Machine-learning estimates, not calculations

With surrogate HSE, we obtain for a gallium divacancy (V_Ga–V_Ga) in alpha-gallium nitride (remark: shallow levels aren't counted) a transition level above valence band (+1/0) of 0.5 eV.